Estimates for ideal, clean interfaces

Pd(001) on HfN(110) (rock salt structure) | surrogate r²SCAN+rVV10 (remark: this method has passed no lab check, and failed one on pairs that react) | work of separation 4.66 J/m²
Pm-3m LuPd(110) on C2/m In2Si2O7(010) | surrogate r²SCAN+rVV10 (remark: this method failed a lab check: work of separation) | work of separation 3.22 J/m²
hexagonal NbSi₂(101̄0)/face-centered cubic Pd(110) | surrogate r²SCAN+rVV10 | work of separation 5.12 J/m²
rhombohedral Ni₃S₂(011̄2)/cubic YZn(110) | surrogate r²SCAN+rVV10 | work of separation 2.82 J/m²
β-Ta₂N(0001)/hexagonal BeO(0001)A | surrogate r²SCAN+rVV10 (remark: this method failed a lab check: work of separation) | work of separation 3.57 J/m²
rhombohedral Bi₂Te₂S(0001)/rhombohedral ZnPtF₆(011̄2) | surrogate r²SCAN+rVV10 | work of separation 0.32 J/m²
tetragonal TiAl₃(001)/tetragonal LiOH(001) | surrogate r²SCAN+rVV10 (remark: this method failed a lab check: work of separation) | work of separation 0.54 J/m²
P-3m1 Ge2As2Te5(0001) on Fm-3m RbBr(100) | surrogate r²SCAN+rVV10 | work of separation 0.23 J/m²
cubic TiRu(110)/orthorhombic LiB₃O₅(100) | surrogate r²SCAN+rVV10 (remark: this method failed a lab check: work of separation) | work of separation 1.31 J/m²
cubic Ca(100)/body-centered cubic Mo(110) | surrogate r²SCAN+rVV10 | work of separation 2.14 J/m²
cubic HfRu(110)/tetragonal CuMnAs(100) | surrogate r²SCAN+rVV10 | work of separation 3.26 J/m²
C15 PrPt₂(110)/orthorhombic Ag₅SbS₄(010) | surrogate r²SCAN+rVV10 (remark: this method failed a lab check: work of separation) | work of separation 2.1 J/m²
P4/mmm MnGa(001) on Fm-3m TiN(100) | surrogate r²SCAN+rVV10 | work of separation 2.32 J/m²
P63/mmc Ti2GaN(0001) on 6H SiC(0001)B | surrogate r²SCAN+rVV10 (remark: this method failed a lab check: work of separation) | work of separation 6.24 J/m²
tetragonal Hf₃Ge(110)/tetragonal TiH₂(101) | surrogate r²SCAN+rVV10 | work of separation 3.21 J/m²
face-centered cubic Pt(100)/trigonal TiSe₂(0001) | surrogate r²SCAN+rVV10 | work of separation 1.54 J/m²
P4/mmm PdHg(110) on P6322 BaAl2O4(0001) | surrogate r²SCAN+rVV10 (remark: this method failed a lab check: work of separation) | work of separation 0.89 J/m²
rhombohedral RbSmO₂(0001)/β-BeO₂H₂(011) | surrogate r²SCAN+rVV10 | work of separation 0.24 J/m²
P4/nmm SrHCl(001) on F-43m AlSb(100) | surrogate r²SCAN+rVV10 | work of separation 0.2 J/m²
marcasite-type NiSb₂(010)/hexagonal LiO(101̄2) | surrogate r²SCAN+rVV10 (remark: this method failed a lab check: work of separation) | work of separation 0.91 J/m²
Fm-3m Pt(111) on Cmcm MgTi2O5(001) | surrogate r²SCAN+rVV10 (remark: this method failed a lab check: work of separation) | work of separation 1.2 J/m²
P-3m1 SrMg2Sb2(0001) on R-3m KYS2(0001) | surrogate r²SCAN+rVV10 | work of separation 0.25 J/m²
tetragonal InGaP₂(112) [zincblende (110)]/orthorhombic BaMgF₄(010) | surrogate r²SCAN+rVV10 | work of separation 0.66 J/m²
C15 PrPt₂(100)/hexagonal MoS₂(0001) | surrogate r²SCAN+rVV10 (remark: this method failed a lab check: work of separation) | work of separation 1.12 J/m²